ML-r2SCAN+rVV10 predicts that P21/m PbTi3O7(001) on P42/mnm SnO2(100) (remark: this method failed a lab check) has a work of separation (WoS) of 1.2 J/m^2.

ML-r2SCAN+rVV10 gives magnesium orthosilicate (010) on top of silicon(100) (remark: this method failed a lab check) a work of separation (WoS) of 1.4 J/m^2.

ML-r2SCAN+rVV10 gives Nb₅N₆(10-10) on top of SrSn₂As₂(0001) (remark: this method failed a lab check) a work of separation (WoS) of 1.6 J/m^2.

ML-r2SCAN+rVV10 predicts that zinc selenide (110) on top of Sb₂TeSe₂(0001) (remark: this method failed a lab check) has a work of separation (WoS) of 0.3 J/m^2.

ML-r2SCAN+rVV10 gives Ba₂NF(0001) on top of cadmium cyanamide (01-12) (remark: this method failed a lab check) a work of separation (WoS) of 0.8 J/m^2.

ML-r2SCAN+rVV10 predicts that hafnium(0001) on top of copper niobium selenide (110) (remark: this method failed a lab check) has a work of separation (WoS) of 2.4 J/m^2.

ML-r2SCAN+rVV10 gives Pnma Ca3SiO(100) on Fddd TiGe2(010) (remark: this method failed a lab check) a work of separation (WoS) of 1.4 J/m^2.

ML-r2SCAN+rVV10 gives ruthenium(10-10) on top of bismuth telluride (0001) (remark: this method failed a lab check) a work of separation (WoS) of 2.2 J/m^2.

ML-r2SCAN+rVV10 gives tetragonal hafnium oxide (101) on top of gallium germanium telluride (0001) (remark: this method failed a lab check) a work of separation (WoS) of 0.3 J/m^2.

ML-r2SCAN+rVV10 gives vanadium diboride (10-11) on top of lanthanum scandate (001), fit 2 (remark: this method failed a lab check) a work of separation (WoS) of 1.6 J/m^2.

ML-r2SCAN+rVV10 predicts that magnesium fluoride (101) on top of zinc chromite (111) (remark: this method failed a lab check) has a work of separation (WoS) of 1.0 J/m^2.

ML-r2SCAN+rVV10 predicts that Fm-3m SrS(100) on I41/amd TiO2(112) (remark: this method failed a lab check) has a work of separation (WoS) of 0.5 J/m^2.

ML-r2SCAN+rVV10 predicts that BaB₂Se₆(001) on top of Ba₃P₄(100) (remark: this method failed a lab check) has a work of separation (WoS) of 0.6 J/m^2.

ML-r2SCAN+rVV10 predicts that bismuth dioxide (111) on top of zinc germanium arsenide (110) (remark: this method failed a lab check) has a work of separation (WoS) of 1.9 J/m^2.

ML-r2SCAN+rVV10 gives CoPt(001) on top of cubic lanthanum aluminate (100) (remark: this method failed a lab check) a work of separation (WoS) of 2.0 J/m^2.

ML-r2SCAN+rVV10 gives Bi₁₂GeO₂₀(110) on top of monoclinic alumina(100) (remark: this method failed a lab check) a work of separation (WoS) of 0.7 J/m^2.